Predictions of a model fitted to DFT for materials that may not exist.

When YO(BrO3) (space group Aem2) is calculated with ML-r²SCAN, the r2SCAN gap without the coupling is 3.54 eV. When Ag2TeO3 (space group Cc) is calculated with ML-r²SCAN, the r2SCAN gap without the coupling is 2.05 eV.